Rough figures, taken from calculations and perturbed at random

Formula  System  Functional  Pairing energy (> 0 is attractive) for EF = Ev + Eg/2 [eV]
alpha-quartz SiO2  Hf–P complex (Hf(Si)–P(Si))  approximate DFT-HSE06  0.27